Surrogate-model predictions

ML-predicted r²SCAN+rVV10 predicts that P4132 Mo3Al2C(100) on R-3m PdCoO2(01-15) has a work of separation of 4 J/m².
ML-predicted r²SCAN+rVV10 gives a trigonal titanium ditelluride (0001)/yellow thallium iodide (001) junction (remark: this method failed a lab check: work of separation) a work of separation of 0.3 J/m².
ML-predicted r²SCAN+rVV10 predicts that P4/mmm MnPt(001) on Pnma Sb2Se3(100) (remark: this method failed a lab check: work of separation) has a work of separation of 2 J/m².
ML-predicted r²SCAN+rVV10 predicts that a cubic Nb3Pt(111)/rhombohedral antimony telluride (0001) junction (remark: this method failed a lab check: work of separation) has a work of separation of 2.8 J/m².
ML-predicted r²SCAN+rVV10 predicts that a rhombohedral RbTbSe2(0001)/cubic zinc telluride (111)A junction has a work of separation of 0.3 J/m².
ML-predicted r²SCAN+rVV10 predicts that an orthorhombic chrome carbide (001)/MAX-phase V2GaC(10-10) junction has a work of separation of 3.3 J/m².
ML-predicted r²SCAN+rVV10 predicts that a rhombohedral lanthanum aluminate (11-20)/cubic cadmium fluoride (110) junction has a work of separation of 1.8 J/m².
ML-predicted r²SCAN+rVV10 predicts that a hexagonal hafnium(0001)/cubic boron phosphide (111)A junction (remark: this method failed a lab check: work of separation) has a work of separation of 5.1 J/m².
ML-predicted r²SCAN+rVV10 gives an antifluorite dirhodium phosphide (100)/hexagonal carbon(0001) junction a work of separation of 1.3 J/m².
ML-predicted r²SCAN+rVV10 gives a hexagonal SrPd5(10-10)/orthorhombic tungsten diphosphide (010) junction a work of separation of 2.9 J/m².
ML-predicted r²SCAN+rVV10 predicts that a hexagonal LaZn5(0001)/cubic sodium selenide (111) junction (remark: this method failed a lab check: work of separation) has a work of separation of 0.7 J/m².
ML-predicted r²SCAN+rVV10 predicts that a rhombohedral trinickel diselenide (10-11)/orthorhombic strontium hafnate (010) junction (remark: this method failed a lab check: work of separation) has a work of separation of 1 J/m².
ML-predicted r²SCAN+rVV10 gives an orthorhombic copper diselenide (001)/hexagonal aluminum diboride (10-12) junction a work of separation of 2.2 J/m².
ML-predicted r²SCAN+rVV10 gives Sr(111) on BaWO4(101) (scheelite structure) (remark: this method failed a lab check: a work of adhesion's change between two substrates) a work of separation of 0.7 J/m².
ML-predicted r²SCAN+rVV10 predicts that a tetragonal titanium diantimonide (101)/antifluorite potassium sulfide (110) junction (remark: this method failed a lab check: work of separation) has a work of separation of 0.8 J/m².
ML-predicted r²SCAN+rVV10 gives an orthorhombic cobalt monoboride (210)/cubic cadmium sulfide (110) junction (remark: this method failed a lab check: work of separation) a work of separation of 1.2 J/m².
ML-predicted r²SCAN+rVV10 gives a face-centered cubic aluminum(111)/pyrite-type palladium diarsenide (100) junction a work of separation of 1.6 J/m².
ML-predicted r²SCAN+rVV10 predicts that a wurtzite-derived Mg2PN3(100)/hexagonal BaAgP(10-12) junction has a work of separation of 0.9 J/m².
ML-predicted r²SCAN+rVV10 gives a 3C-Ag(111)/trigonal Ti6O(0001) junction a work of separation of 3.5 J/m².
ML-predicted r²SCAN+rVV10 predicts that I4/mcm W5Si3(100) on P6/mmm YGa2(11-20) has a work of separation of 2.5 J/m².
ML-predicted r²SCAN+rVV10 gives I4/mmm MoSi2(101) on Cmce Ga(111) a work of separation of 2.4 J/m².
ML-predicted r²SCAN+rVV10 gives P4132 Ta3Al2C(110) on Pm-3m NbO(110) a work of separation of 3.2 J/m².
ML-predicted r²SCAN+rVV10 gives a hexagonal zirconium(10-10)/hexagonal titanium(10-10) junction a work of separation of 3.8 J/m².
ML-predicted r²SCAN+rVV10 gives a cubic Ba3SnO(110)/stannite-type Cu2CdGeTe4(110) junction (remark: this method failed a lab check: work of separation) a work of separation of 1.4 J/m².
ML-predicted r²SCAN+rVV10 gives P-3m1 Sc2C(01-11) on P63/mmc WSe2(0001) (remark: this method failed a lab check: work of separation) a work of separation of 0.8 J/m².
ML-predicted r²SCAN+rVV10 predicts that a NiAs-type rhodium monotelluride (10-10)/hexagonal Pt2Si3(10-10) junction has a work of separation of 1.3 J/m².
ML-predicted r²SCAN+rVV10 predicts that an orthorhombic FeAl6(001)/rhombohedral GST124(0001) junction (remark: this method failed a lab check: work of separation) has a work of separation of 1 J/m².
ML-predicted r²SCAN+rVV10 gives a rhombohedral Ag3AsSe3(11-20)/orthorhombic tin monosulfide (100) junction a work of separation of 0.4 J/m².
ML-predicted r²SCAN+rVV10 predicts that an orthorhombic Zr2Se(010)/γ-Ni(111) junction has a work of separation of 3.8 J/m².
ML-predicted r²SCAN+rVV10 predicts that a monoclinic SrBiO3(010)/orthorhombic lanthanum yttrium oxide (001) junction has a work of separation of 1.8 J/m².
ML-predicted r²SCAN+rVV10 gives an orthorhombic Y4C5(010)/hexagonal vanadium aluminum carbide (0001) junction a work of separation of 4.6 J/m².
ML-predicted r²SCAN+rVV10 gives P4/mmm MnIr(110) on Fm-3m CaSe(100) (remark: this method failed a lab check: work of separation) a work of separation of 1.4 J/m².